Surrogate-model predictions

[estimated r2SCAN+rVV10] I4/mcm Nb5Ge3(110) on R-3c TeO3(01-12) (remark: this method failed a lab check: work of separation): work of separation = 6.71 J/m²
[estimated r2SCAN+rVV10] Ca-terminated calcium titanate (010)/cerium(001) interface (remark: this method failed a lab check: a work of adhesion's change between two substrates): work of separation = 1.31 J/m²
[estimated r2SCAN+rVV10] Pnma palladium monogermanide (011) on P2_1/c tantalum oxynitride (11-1) (remark: this method failed a lab check: work of separation): work of separation = 1.11 J/m²
[estimated r2SCAN+rVV10] Pnma SrCaGe(001) on I4_122 cadmium diarsenide (100): work of separation = 1.8 J/m²